The ML-estimated atomic volume characteristic of Mo$_{5}$H$_{12}$C$_{4}$P$_{2}$S$_{16}$ is 16.66 Å^3.
The ML-estimated atomic volume characteristic of MgNb$_{2}$F$_{12}$ is 14.02 Å^3.
The ML-estimated atomic volume characteristic of NaMo6O8 is 11.69 Å^3.
The ML-estimated atomic volume characteristic of Rb$_{0.01}$K$_{0.99}$LiSO$_{4}$ is 14.34 Å^3.
The ML-estimated atomic volume characteristic of LaAs0.02Co4.98 is 15.02 Å^3.
The ML-estimated atomic volume characteristic of TiH$_{8}$Si$_{4}$Cl$_{2}$O$_{2}$ is 15.11 Å^3.
The ML-estimated atomic volume characteristic of GaCl$_{2}$O$_{2}$F$_{6}$ is 14.53 Å^3.
The ML-estimated atomic volume characteristic of H$_{12}$SnIN$_{4}$F$_{2}$ is 11.57 Å^3.